Within ML-r²SCAN, Cu6CdO8 (space group Fm-3m) is found to have a bulk modulus of 140 GPa.